Estimates, from a fitted model

# ML-estimated heat of formation [eV/atom]; ML-estimated highest Raman-active frequency [cm-1]; ML-estimated mean atomic volume [Å³]; ML-estimated thermal conductivity [W/m·K]
SnAu4 | -0.05 136 18.01 38
Sn3Lu | -0.46 142 24.9 28
Ag0.6Na0.4CoS2.06 | -0.53 395 17.22 2.6
TaSrN2 | -1.50 620 13.26 13
Ce0.97Lu0.03O1.95 | -3.81 483 13.27 10
VMn2Si | -0.43 386 11.84 17
Er6La4Ge3O21 | -3.46 759 13.92 2.0
Li2N2O4 | -1.00 1378 11.09 2.5
Zn4Ce | -0.33 213 19.26 18
HoO3Rh perovskite | -2.51 646 11.29 4.3
Ni3P2 | -0.53 430 11.66 20
Cu6Fe6Er | 0.00 313 13.08 23
CaO6 | -0.84 1354 14.09 2.0
Fe3DyBa3O9 | -2.66 682 14.44 2.9
InCl3 | -1.40 309 26.5 1.7
Li13As4N10Cl3 (Fm-3m) | -0.76 934 12.26 3.2
Te2GeH4O10 | -1.24 2097 10.29 2.8
Cr3.5Rh0.5 | 0.03 322 12.41 9
NaH2 | -0.20 1291 11.94 5.0
RhN2 | 0.20 954 8.89 77
LuAl2O4 | -3.61 874 10.40 8
Co3Ni3PtF14 | -2.17 571 11.69 3.3
NiPdO2 | -0.98 646 10.54 46
TeBa5O8 | -2.68 616 17.68 1.3